interface of PbZr$_{0.75}$Ti$_{0.25}$O$_{3}$ with BaZrO$_{3}$, strained to PbZr$_{0.75}$Ti$_{0.25}$O$_{3}$ (001)
functional: an ML model of a dielectric-dependent hybrid with spin–orbit coupling
remark: this method failed a lab check
hole barrier from the first layer into the second: 1.13 eV